Estimated by a model fitted to DFT

We ran ML-r²SCAN+rVV10 on the C-type Pr2O3(110)/perovskite YScO3(001) interface and found that its work of separation per unit area is 1.7 J/m^2. When the cubic Pd16S7(110)/monoclinic CuAl(11-2) interface is calculated with ML-r²SCAN+rVV10, the work of separation per unit area is 3.3 J/m^2. When Pm-3n Nb3Au(110) on Fm-3m Cu(110) is calculated with ML-r²SCAN+rVV10, the work of separation per unit area is 4.4 J/m^2. We ran ML-r²SCAN+rVV10 on P42/n Hf3Ge(100) on Pnma Cr3C2(001) and found that its work of separation per unit area is 4.4 J/m^2. We ran ML-r²SCAN+rVV10 on Pm-3m YbIn(110) on I4/mcm Mo2B(001) and found that its work of separation per unit area is 3.1 J/m^2. When the β′-NbRu(111)/hexagonal Hf5Si3(10-10) interface is calculated with ML-r²SCAN+rVV10, the work of separation per unit area is 4.7 J/m^2. When Cmcm FeAl6(001) on Pm-3n Nb3Au(111) is calculated with ML-r²SCAN+rVV10, the work of separation per unit area is 4.1 J/m^2. We ran ML-r²SCAN+rVV10 on Cmcm CaPtO3(011) on I4/mcm KN3(001) and found that its work of separation per unit area is 1.1 J/m^2.